A fitted model's guesses for possibly hypothetical materials (not simulated directly)

We ran ML-r²SCAN+U on VSc2TeS6 in R3 and found that its modulus of rigidity is 25.6 GPa.
We ran ML-HSE06 on Pr3Y8Ga7Ag2 in P-3m1 (remark: 4f levels left out) and found that its estimated band gap is 0.00 eV.
When the body-centered cubic Na (110)/orthorhombic Sc2Te3 (001) interface is calculated with ML-r²SCAN+rVV10 with HSE06 band edges (remark: this method failed a lab check), the electron Schottky barrier is 0.01 eV.
When a neutral Se vacancy in Sc5SbSe5 in C2/m (Se-rich) is calculated with ML-r²SCAN, the formation energy is 4.22 eV.
When Mg2P2Se6 in R-3 is calculated with ML-r²SCAN and r²SCAN+rVV10, the ε_∞ is 6.02.
When CaScGe in Pnma is calculated with ML-r²SCAN, quasi-harmonic to first order, the α_V/3 at 300 K (r2SCAN) is 12.9 ppm/K.
We ran ML-r²SCAN+rVV10 on hexagonal GaN (10-10) on a cubic NaCl (100) substrate (remark: this method failed a lab check) and found that its interface separation energy is 0.59 J/m^2.
When a neutral missing nitrogen atom in Ba6As3N in R-3 (N-rich) is calculated with ML-r²SCAN, the formation energy is 1.81 eV.
We ran ML-r²SCAN on a dilute V impurity in zirconium in P6_3/mmc and found that its enthalpy of dissolution of the solute from its elemental form is 0.63 eV.
When TlNa2RbI6 in C2 is calculated with ML-r²SCAN+rVV10, the static dielectric constant is 7.8.
When the (101) surface of C11H12O7S in P21/m (from the bulk band edges) is calculated with ML-r²SCAN, the E_vac − E_VBM is 6.43 eV.
We ran ML-r²SCAN on the (001) surface plane of Hg3Mg3La4Te8Se4 in I-42m and found that its E_vac − E_VBM is 5.65 eV.
We ran ML-r²SCAN with HSE06 band edges on iron incorporated on the zirconium sublattice in cubic zirconium oxysulfide (in the growth that favours it most) (remark: further charges may be stable) and found that its midgap formation energy is 2.31 eV.
When the (110) surface plane of AlPd2Ni2La in Cmmm is calculated with an ML model of the study of adsorption in HSE06+D4 (starting from r²SCAN+rVV10's structures), the Cl* adsorption energy ΔE_ads (hybrid DFT, HSE06+D4) is -2.60 eV.
We ran ML-r²SCAN on the (010) surface plane of Cu3AuLa3 in Cmcm and found that its E_vac − E_F is 2.57 eV.
When the face-centered cubic Pb (111)/trigonal HfS2 (0001) interface is calculated with ML-r²SCAN+rVV10 with HSE06 band edges (remark: this method failed a lab check), the electron Schottky barrier is 0.26 eV.
When H14C20S8N2O9 in Pm is calculated with ML-r²SCAN (remark: without LO-TO splitting), the ω_max(Γ) is 3414 cm-1.
We ran ML-r²SCAN on a learned potential's paths on silicon vacancy hopping in RhLaSi2 in R32 (path: the easiest) and found that its barrier height for migration is 1.48 eV.
We ran ML-r²SCAN with hybrid band edges on Si0.8Nb0.2O2.1/Si3Ge (remark: a learned potential made the glass; this method failed a lab check) and found that its electron injection barrier is 1.76 eV.
When the (11-20) surface plane of Al2Pd3Ca in P6/mmm is calculated with an ML model of the study of adsorption in HSE06 (starting from r²SCAN's structures), the HSE06 adsorption energy of N is -0.13 eV.
We ran ML-r²SCAN+rVV10 on Co6Y9La3Sb in Im-3 and found that its compression modulus is 55 GPa.
We ran ML-r²SCAN on Mg11CdV24O72 in Pm and found that its estimated band gap is 2.69 eV.
We ran ML-r²SCAN on Al3RuMg2 in R-3m and found that its unscreened plasma frequency is 4.56 eV.
When Ga2Mg2Ca3B2S11 in P1 is calculated with ML-r²SCAN+rVV10, the average lattice thermal conductivity κ_L at 300 K without isotope scattering (Boltzmann transport equation, r2SCAN) is 1.18 W/(m·K).
When tetragonal TeO2 (101) on a hexagonal MoTe2 (0001) substrate is calculated with ML-r²SCAN+rVV10 (remark: this method failed a lab check), the interface separation energy is 0.30 J/m^2.
We ran ML-r²SCAN on Mn3Ni2 in Cmcm and found that its enthalpy of formation is -0.20 eV per atom.
We ran ML-r²SCAN on ZnPdCa4 in P4/mmm and found that its estimated band gap is 0.00 eV.
When the (201) surface plane of SnAg2Th2 in P4/mbm is calculated with ML-RPBE, the oxygen adsorption energy calculated with the RPBE functional is -2.71 eV.
We ran ML-r²SCAN on the (10-12) surface plane of AgCaP in P6_3/mmc and found that its E_vac − E_VBM is 3.43 eV.
When C8H10N2OS in P-1 is calculated with ML-r²SCAN, the electronic dielectric permittivity ε_el (r2SCAN meta-GGA) is 3.00.
We ran ML-r²SCAN+rVV10 with HSE06 band edges on the hexagonal Tb (0001)/rhombohedral Y6WO12 (01-12) interface (remark: this method failed a lab check; 4f levels left out) and found that its electron Schottky barrier is 0.33 eV.
When a film of PdGa on InGaAs2 (001) is calculated with ML-r²SCAN with HSE06 band edges (remark: this method failed a lab check), the electron Schottky barrier is 0.05 eV.